SnMoRh2 (I4/mmm), neutral Rh vacancy (V_Rh), Rh-rich chemical potentials by ML-r2SCAN meta-GGA → E_form 1.57 eV
Fe7Ti2N5 (P21/m), neutral Fe vacancy (V_Fe), Fe-rich chemical potentials by ML-r2SCAN meta-GGA → E_form 0.21 eV
CrZrAs (Pnma), neutral As vacancy (V_As), As-rich chemical potentials by ML-r2SCAN meta-GGA → E_form 4.14 eV
GaIn4Mg (Pmmm), neutral In vacancy (V_In), In-rich chemical potentials by ML-r2SCAN meta-GGA → E_form 0.19 eV
SrLiP (F-43m), neutral Li vacancy (V_Li), Li-rich chemical potentials by ML-r2SCAN meta-GGA → E_form 1.96 eV
Sr6Lu4Ti12O37 (C2/m), neutral Lu vacancy, Lu-rich by ML-r2SCAN meta-GGA → E_form 12.66 eV
Pt2RhSi6 (Immm), neutral Rh vacancy (V_Rh), Rh-rich chemical potentials by ML-r2SCAN meta-GGA → E_form 3.27 eV
alpha-titanium silicocarbide, neutral Ti vacancy (V_Ti), Ti-rich chemical potentials by ML-r2SCAN meta-GGA → E_form 5.24 eV
CsMgSn2 (Cmcm), neutral Cs vacancy, Cs-rich by ML-r2SCAN meta-GGA → E_form 1.94 eV
Na4As3 (C2/m), neutral Na vacancy, Na-rich by ML-r2SCAN meta-GGA → E_form 1.35 eV
NiVTe5 (Cmcm), neutral Te vacancy (Vac_Te), Te-rich chemical potentials by ML-r²SCAN+rVV10 → E_form 1.25 eV
ScNbO4 (Pnna), neutral Sc vacancy, Sc-rich by ML-r2SCAN meta-GGA → E_form 14.14 eV
Bi4NaSe7 (C2/m), neutral Se vacancy (V_Se), Se-rich chemical potentials by ML-r2SCAN meta-GGA → E_form 0.38 eV
Li3LaS3 (R-3), neutral S vacancy, S-rich by ML-HSE06+D3 → E_form 5.17 eV
ZnAl4HfAs6O24 (C2), neutral O vacancy (V_O), O-rich chemical potentials by ML-r2SCAN meta-GGA → E_form 2.33 eV
WCr5ZrN11 (Pbam), neutral N vacancy (V_N), N-rich chemical potentials by ML-r2SCAN meta-GGA → E_form 0.10 eV